{"formula": "Nb2MnAl5", "sg": "I41/acd", "xc": "ML-r2SCAN", "stiffness matrix element C11 [GPa]": 232}